A fitted model's guesses (not calculations)

orthorhombic antiperovskite Sr3SiO, O-site Co
functional: ML-HSE06
remark: further charges may be stable
transition level above valence band (+1/0): 0.03 eV

AgLiHgBr4 in Imma
functional: ML-r2SCAN+rVV10
mean electron mass: 0.33 m_e

P63/mmc Sr(0001) on Fm-3m TiC(100)
functional: ML-r2SCAN+rVV10
remark: this method failed a lab check
work of separation: 1.52 J/m²

Zr2TiNi4P4 in Pm
functional: ML-r2SCAN
bulk modulus: 173 GPa